Rough figures, taken from calculations and perturbed at random.

If approximate r2SCAN+rVV10 with HSE06 band edges is used for TiNBr on CdI2, the resulting CBO (TiNBr − CdI2) is about -2.1 eV.
Using approximate r2SCAN+rVV10 with HSE06 band edges, we find that the CBO (LaOCl − CdBr2) for LaOCl/CdBr2 bilayer is about 1.5 eV.
Entry for PtSe2/TiNBr bilayer: approximate r2SCAN+rVV10 with HSE06 band edges CBO (PtSe2 − TiNBr) = 1.1 eV.
We report the approximate r2SCAN+rVV10 with HSE06 band edges CBO (SrFI − HfSe2) for SrFI on HfSe2 as about 2.85 eV.
